## BiAuOSn [#129]
ML-r²SCAN results
stiffness coefficient c66: 39 GPa

## SrTiHg2Al [I-4m2]
ML-r²SCAN results
stiffness coefficient c66: 32 GPa